Surrogate-model predictions

At the ML-estimated r2SCAN+rVV10 level, cubic TbAs(100) on cubic InP(110) (remark: this method failed a lab check: work of separation) shows a work of separation of 0.9 J/m2.
At the ML-estimated r2SCAN+rVV10 level, C2/c ZrMo2O8(11-1) on R-3m RbErO2(0001) shows a work of separation of 0.6 J/m2.
At the ML-estimated r2SCAN+rVV10 level, Pa-3 MgTe2(110) on Fm-3m KI(110) shows a work of separation of 0.5 J/m2.
According to ML-estimated r2SCAN+rVV10, cubic VRh$_3$(100) on tetragonal BiOI(001) (remark: this method failed a lab check: work of separation) has a work of separation of 1 J/m2.
According to ML-estimated r2SCAN+rVV10, hexagonal CdBr$_2$(0001) on cubic HgF$_2$(111) has a work of separation of 0.4 J/m2.
At the ML-estimated r2SCAN+rVV10 level, cubic ZnS(110) on monoclinic InNbO$_4$(110) shows a work of separation of 1.2 J/m2.
At the ML-estimated r2SCAN+rVV10 level, Cu(001) on a Mo$_2$B(101) (CuAl2 type) substrate (remark: this method has passed no lab check, and failed one on pairs that react) shows a work of separation of 3.7 J/m2.
At the ML-estimated r2SCAN+rVV10 level, cubic HfW$_2$(111) on cubic CaTe(100) (remark: this method failed a lab check: work of separation) shows a work of separation of 1.6 J/m2.
At the ML-estimated r2SCAN+rVV10 level, Be(0001) on OsO2(101) (rutile structure) (remark: this method has passed no lab check, and failed one on pairs that react) shows a work of separation of 3.8 J/m2.
At the ML-estimated r2SCAN+rVV10 level, trigonal La$_2$O$_2$S(01$\bar{1}$1) on cubic BaO(100) shows a work of separation of 0.8 J/m2.
According to ML-estimated r2SCAN+rVV10, I-42m V3S(110) on Fm-3m BaTe(100) (remark: this method failed a lab check: work of separation) has a work of separation of 0.9 J/m2.
According to ML-estimated r2SCAN+rVV10, cubic Nb$_3$Pt(110) on tetragonal Nb$_5$Ge$_3$(110) has a work of separation of 4.7 J/m2.
At the ML-estimated r2SCAN+rVV10 level, cubic ScSb(100) on tetragonal InGaP$_2$(001) [zincblende (100)] (remark: this method failed a lab check: work of separation) shows a work of separation of 1.3 J/m2.
According to ML-estimated r2SCAN+rVV10, tetragonal TiGa$_3$(001) on tetragonal CuInS$_2$(110) (remark: this method failed a lab check: work of separation) has a work of separation of 1.7 J/m2.
At the ML-estimated r2SCAN+rVV10 level, orthorhombic ScGe(111) on rhombohedral Ti$_2$O$_3$(01$\bar{1}$2) shows a work of separation of 1.5 J/m2.
At the ML-estimated r2SCAN+rVV10 level, orthorhombic CuTe(001) on hexagonal Ti$_2$AlN(0001) shows a work of separation of 2.2 J/m2.